β-Al0.5Ga1.5O3/β-Al0.5In0.25Ga1.25O3 on β-Al1.25In0.5Ga0.25O3(−201)
functional: an ML model of a dielectric-dependent hybrid+SOC
remark: this method failed a lab check
electron barrier from the first layer into the second: -0.02 eV

β-Al1.25In0.25Ga0.5O3/β-AlIn0.25Ga0.75O3 on β-Al0.75Ga1.25O3(001)
functional: an ML model of a dielectric-dependent hybrid+SOC
remark: this method failed a lab check
electron barrier from the first layer into the second: -0.13 eV

β-Al0.5In0.25Ga1.25O3/β-Al1.5In0.5O3 heterostructure grown on β-Ga2O3(001)
functional: an ML model of a dielectric-dependent hybrid+SOC
remark: this method failed a lab check
electron barrier from the first layer into the second: 0.60 eV

BaSn0.5Ti0.5O3/BaZr0.75Ti0.25O3 heterostructure grown on Ba0.5Pb0.5Hf0.25Sn0.75O3(001)
functional: an ML model of a dielectric-dependent hybrid+SOC
remark: this method failed a lab check
electron barrier from the first layer into the second: -0.37 eV

SrGeO3/KTa0.75Nb0.25O3 heterostructure grown on SrTiO3(001)
functional: an ML model of a dielectric-dependent hybrid+SOC
remark: this method failed a lab check
electron barrier from the first layer into the second: 1.03 eV

La0.5Bi0.5ScO3/PbSnO3 on Ba0.5Pb0.5Hf0.75Ti0.25O3(001)
functional: an ML model of a dielectric-dependent hybrid+SOC
remark: this method failed a lab check
electron barrier from the first layer into the second: -0.93 eV

Ba0.5Sr0.5TiO3/PbHfO3 on La0.5Y0.5ScO3(001)
functional: an ML model of a dielectric-dependent hybrid+SOC
remark: this method failed a lab check
electron barrier from the first layer into the second: 0.47 eV

SrHfO3/K0.5Na0.5TaO3 heterostructure grown on K0.5Ag0.5NbO3(001)
functional: an ML model of a dielectric-dependent hybrid+SOC
remark: this method failed a lab check
electron barrier from the first layer into the second: -2.24 eV

LaInO3/YGaO3 heterostructure grown on LaScO3(001)
functional: an ML model of a dielectric-dependent hybrid+SOC
remark: this method failed a lab check
electron barrier from the first layer into the second: 0.30 eV

β-Al0.75Ga1.25O3/β-Al1.5In0.5O3 heterostructure grown on β-Al1.25Ga0.75O3(−201)
functional: an ML model of a dielectric-dependent hybrid+SOC
remark: this method failed a lab check
electron barrier from the first layer into the second: 0.27 eV

NaSbO3/Ba0.5Pb0.5Hf0.5Ti0.5O3 heterostructure grown on K0.5Ag0.5Ta0.25Sb0.75O3(001)
functional: an ML model of a dielectric-dependent hybrid+SOC
remark: this method failed a lab check
electron barrier from the first layer into the second: 1.84 eV

BiAl0.75Sc0.25O3/KTaO3 on NaSbO3(001)
functional: an ML model of a dielectric-dependent hybrid+SOC
remark: this method failed a lab check
electron barrier from the first layer into the second: -0.20 eV

β-Al1.25In0.5Ga0.25O3/β-Ga2O3 heterostructure grown on β-In0.25Ga1.75O3(010)
functional: an ML model of a dielectric-dependent hybrid+SOC
remark: this method failed a lab check
electron barrier from the first layer into the second: -0.47 eV

β-Al1.25In0.5Ga0.25O3/β-Al0.75In0.5Ga0.75O3 heterostructure grown on β-Al0.75In0.5Ga0.75O3(010)
functional: an ML model of a dielectric-dependent hybrid+SOC
remark: this method failed a lab check
electron barrier from the first layer into the second: -0.41 eV

β-AlIn0.5Ga0.5O3/β-Al0.75Ga1.25O3 heterostructure grown on β-In0.25Ga1.75O3(010)
functional: an ML model of a dielectric-dependent hybrid+SOC
remark: this method failed a lab check
electron barrier from the first layer into the second: 0.61 eV

BaZr0.25Ti0.75O3/PbHf0.25Ge0.75O3 heterostructure grown on KTaO3(001)
functional: an ML model of a dielectric-dependent hybrid+SOC
remark: this method failed a lab check
electron barrier from the first layer into the second: 0.29 eV